layered antiperovskite Na₄OI₂ (001)/hexagonal CaIn₂P₂ (0001) heterointerface, fit 3 | ML-r2SCAN+rVV10 with HSE06 band edges | valence band offset Ev(film) − Ev(substrate): -2.14 eV
cubic GaSb (100)/tetragonal BaZrN₂ (001) heterointerface | ML-r2SCAN+rVV10 with HSE06 band edges | valence band offset Ev(film) − Ev(substrate): 1.37 eV
rhombohedral RbYS₂ (112̄0)/trigonal SrZn₂As₂ (0001) heterointerface | ML-r2SCAN+rVV10 with HSE06 band edges | valence band offset Ev(film) − Ev(substrate): -1.91 eV
orthorhombic AlInN₂ (010) [wurtzite (10-10)]/tetragonal Cu₂ZnSiTe₄ (001) heterointerface | ML-r2SCAN+rVV10 with HSE06 band edges | valence band offset Ev(film) − Ev(substrate): -1.26 eV
cubic CsPbBr₃ (100)/antifluorite Li₂O (111) heterointerface, fit 2 | ML-r2SCAN+rVV10 with HSE06 band edges | valence band offset Ev(film) − Ev(substrate): 0.90 eV
rhombohedral TlBiTe₂ (112̄0)/cubic CdTe (110) heterointerface | ML-r2SCAN+rVV10 with HSE06 band edges | valence band offset Ev(film) − Ev(substrate): 0.35 eV
P-3m1 ThCu2P2(10-11) on Pbam PbZrO3(100) | ML-r2SCAN+rVV10 with HSE06 band edges | valence band offset Ev(film) − Ev(substrate): 1.77 eV
tetragonal Sr₄P₂O (101)/β-BeO₂H₂ (001) heterointerface | ML-r2SCAN+rVV10 with HSE06 band edges | valence band offset Ev(film) − Ev(substrate): 4.66 eV